Rough figures, taken from calculations and perturbed at random

Calculations on interstitial Au atoms in charge state -1 in Y3Al5O12 (garnet) with approximate r2SCAN (remark: r2SCAN's barrier changed by +0.37 eV from the smaller supercell to the larger, so it may not be converged in the cell's size; In r2SCAN a form with the displaced host atom further from the guest, or the host further rearranged, lies up to 0.9 eV below the lowest compact form) yield a kinetic barrier to long-range diffusion (in all three dimensions) of 1.07 eV. Calculations on As(i) with charge +3 in La2O3 (hexagonal) with approximate r2SCAN (remark: The lowest form's or the saddle's largest moves, in the smaller cell and then in HSE06, add up to over 0.8 Å, so HSE06's value is less sure) yield an activation energy for migration (within the (0 0 1) plane) of 2.07 eV. With approximate HSE06, we obtain for migration of interstitial La in HfO2 (P21/c) (monoclinic, charge +3) (remark: In r2SCAN a form with the displaced host atom further from the guest, or the host further rearranged, lies up to 0.1 eV below the lowest compact form) a migration barrier (along [1 1 0]) of 1.79 eV. With approximate r2SCAN, we obtain for interstitial O diffusion in SiC (F-43m) (3C, charge 0) (remark: r2SCAN's barrier changed by +0.33 eV from the smaller supercell to the larger, so it may not be converged in the cell's size) a hopping barrier for long-range diffusion (in all three dimensions) of 2.93 eV.